| Crystal | Symmetry | Case | Method | Remark | Result |
|---|---|---|---|---|---|
| Fe2PtSi | F-43m | (331) surface | ML-DFT (r2SCAN) | - | surface energy 1.75 J/m² |
| In0.875Ga0.125As/In0.5Al0.5As0.75Sb0.25 on InP(001) | - | - | ML-HSE06 + spin-orbit coupling | this method failed a lab check | hole barrier from the first layer into the second 0.00 eV |
| Ge6Rh7Ti4 | No. 229 | - | ML-DFT (r2SCAN) | - | bulk modulus 193 GPa |
| junction between Ag0.5K0.5NbO3 and Sr0.5Pb0.5Sn0.75Ge0.25O3, strained to Ba0.5Sr0.5HfO3 (001) | - | - | an ML model of a dielectric-dependent hybrid + spin-orbit coupling | this method failed a lab check | electron barrier from the first layer into the second 0.12 eV |
| Pt | Fm-3m | dilute Au solute | ML-DFT (r2SCAN) | - | heat of solution from its element 0.22 eV |
| hexagonal RhTe(10-11) covered by orthorhombic BaTiO3(100) | - | - | ML-r2SCAN+rVV10 | this method failed a lab check | work of separation 0.83 J/m² |
| MgO3PbSn (001) surface | No. 62 | - | ML-DFT (r2SCAN) | - | surface energy 0.32 J/m² |
| P-4m2 CdZnTe2(001) [zincblende (100)] on Fdd2 Ba3P4(110) | - | - | ML-r2SCAN+rVV10 | this method failed a lab check | work of separation 0.76 J/m² |
| Mg15O16Ra | No. 8 | - | ML-DFT (r2SCAN) | - | shear modulus 66 GPa |
| AgCsRbS4Ta | No. 70 | - | ML-DFT (r2SCAN) | - | mean electron mass 2.59 electron masses |
| AmNp2O6 (01-12) surface | No. 164 | - | ML-DFT-PBEsol | - | work function 4.28 eV |
| Cs6Am2HgF18 | C2/c | - | ML-DFT (r2SCAN) | - | mean electron mass 38 electron masses |
| amorphous antimony-tellurium (27 at.% Sb and 73 at.% Te) | - | - | ML-r2SCAN+D3 | a learned potential made the glass | formation energy 0.03 eV/atom |
| Br6RbU | No. 148 | - | ML-r2SCAN+rVV10 | without LO-TO splitting | top optical phonon 212 cm⁻¹ |
| BaGd2S4 | No. 62 | 300 K | ML-r2SCAN+rVV10 | - | isotopically pure lattice thermal conductivity 3.12 W/(m K) |
| Rb4BaNb5W15 | I4/mmm | - | ML-DFT (r2SCAN) | - | shear modulus 29.7 GPa |
| AlPt2Ti (213) surface | No. 139 | - | ML-DFT (r2SCAN) | - | surface energy 1.83 J/m² |
| La5SbTe5 | No. 12 | - | ML-r2SCAN+rVV10 | - | bulk modulus 48.0 GPa |
| Y24Cu7TiO48 | P1 | (100) surface, from the bulk band edges | ML-r2SCAN+U | - | ionization potential 4.64 eV |
| F6Nb2O6Rb3Ta (011) surface | No. 24 | from the bulk band edges | ML-DFT (r2SCAN) | - | ionization potential 6.37 eV |
| AuPS2 | No. 6 | - | ML-r2SCAN+rVV10 | - | estimated band gap 0.54 eV |
| YTaO4 | P21/c | (110) surface | ML-DFT (r2SCAN) | - | ionization potential 7.18 eV |
| Ba2F2Te (101) surface | No. 139 | from the bulk band edges | ML-r2SCAN+rVV10 | - | ionization potential 3.63 eV |
| amorphous Si43Al35B22 oxide | - | - | ML-r2SCAN+rVV10 | a learned potential made the glass | formation energy -2.92 eV/atom |